Surrogate-model predictions

Fd-3m Bi2Ru2O7(100) on Fm-3m Pb(110) was studied in surrogate r²SCAN+rVV10, where its work per unit area to separate the interface into two free surfaces equals 1.31 J m-2.

Within surrogate r²SCAN+rVV10, a RuIn3 (001)/AgTaF6 (001) stack is found to have a work per unit area to separate the interface into two free surfaces of 1.28 J m-2.

a HoHg (100)/ZnSb (100) stack was studied in surrogate r²SCAN+rVV10 (remark: this method failed a lab check: work of separation), where its work per unit area to separate the interface into two free surfaces equals 2.17 J m-2.

Within surrogate r²SCAN+rVV10, P63/mmc Tc(10-10) on P4132 Mo3Al2C(110) is found to have a work per unit area to separate the interface into two free surfaces of 4.58 J m-2.

Within surrogate r²SCAN+rVV10, a ZnO (0001)B/InVO4 (010) stack is found to have a work per unit area to separate the interface into two free surfaces of 1.88 J m-2.

a Mo2B (001)/YGe (001) stack was studied in surrogate r²SCAN+rVV10, where its work per unit area to separate the interface into two free surfaces equals 2.84 J m-2.

a MgAg (100)/Pt3Si (11-1) stack was studied in surrogate r²SCAN+rVV10, where its work per unit area to separate the interface into two free surfaces equals 3.02 J m-2.

Ca (111) on molybdenum disilicide-structured MoSi2 (110) was studied in surrogate r²SCAN+rVV10 (remark: this method has passed no lab check, and failed one on pairs that react), where its reversible work per unit area to separate the interface into two free surfaces equals 1.97 J m-2.

a PrOCl (001)/tetragonal HfO2 (001) stack was studied in surrogate r²SCAN+rVV10, where its work per unit area to separate the interface into two free surfaces equals 0.38 J m-2.

a Pd7Se4 (010)/Ti2AlC (0001) stack was studied in surrogate r²SCAN+rVV10, where its work per unit area to separate the interface into two free surfaces equals 4.19 J m-2.

Within surrogate r²SCAN+rVV10, a WSi2 (110)/Sr2Nb2O7 (010) stack (remark: this method failed a lab check: work of separation) is found to have a work per unit area to separate the interface into two free surfaces of 1.06 J m-2.

Fd-3m Ti2C(100) on P4/nmm BaZrN2(001) was studied in surrogate r²SCAN+rVV10 (remark: this method failed a lab check: work of separation), where its work per unit area to separate the interface into two free surfaces equals 1.52 J m-2.